Learned estimates of DFT results for known or invented materials (not first-principles results):

Calculations on the interface of In0.1875Ga0.8125As0.125Sb0.875 with GaAsSb (Sb content 81.25%), (001) orientation, at the in-plane lattice constant of Al0.8125Ga0.1875Sb with ML-HSE06 + SOC (remark: this method failed a lab check) yield a CBO (second layer − the first layer) of -0.01 eV. Calculations on the interface of InGaAs (In content 56.25%) with In0.6875Ga0.3125As0.4375Sb0.5625, (110) orientation, at the in-plane lattice constant of InP with ML-HSE06 + SOC (remark: this method failed a lab check) yield a CBO (second layer − the first layer) of 0.31 eV. With ML-HSE06 + SOC, we obtain for In0.5625Ga0.4375As/In0.5625Ga0.4375As0.3125Sb0.6875 on InP(001) (remark: this method failed a lab check) a CBO (second layer − the first layer) of 0.41 eV. Calculations on the interface of In0.1875Al0.6875Ga0.125N with AlGaN (Al content 25%), (0001) orientation, at the in-plane lattice constant of In0.125Al0.875N with ML-HSE06 + SOC (remark: this method failed a lab check) yield a CBO (second layer − the first layer) of 0.08 eV. With ML-HSE06 + SOC, we obtain for the interface of InAsSb (Sb content 6.25%) with MgSeTe (Te content 75%), (001) orientation, at the in-plane lattice constant of GaSb (remark: this method failed a lab check) a CBO (second layer − the first layer) of 1.66 eV. With ML-HSE06 + SOC, we obtain for the interface of InGaAs (In content 87.5%) with InAlAs (In content 68.75%), (001) orientation, at the in-plane lattice constant of In0.25Al0.75As (remark: this method failed a lab check) a CBO (second layer − the first layer) of 0.43 eV. Calculations on the interface of SiGe (Ge content 93.75%) with SiGe (Ge content 21.875%), (001) orientation, at the in-plane lattice constant of Si0.75Ge0.25 with ML-HSE06 + SOC (remark: this method failed a lab check) yield a CBO (second layer − the first layer) of -0.34 eV. With ML-HSE06 + SOC, we obtain for the interface of AlGaAs (Al content 62.5%) with InGaP (In content 6.25%), (001) orientation, at the in-plane lattice constant of GaAs0.4375P0.5625 (remark: this method failed a lab check) a CBO (second layer − the first layer) of 0.08 eV.